Properties predicted by machine learning for known or invented materials (not first-principles results).

ML-DFT-r2SCAN predicts that MnFeSi3S3 in P-1 has an energetic preference for ferromagnetism over the lowest-lying alternative ordering of -8 meV per magnetic atom.

ML-r²SCAN+rVV10 with HSE06 band edges gives hexagonal CdS(10-10) on top of triclinic CaGe2O5(100) a ΔEc (film relative to the substrate) of -0.49 eV.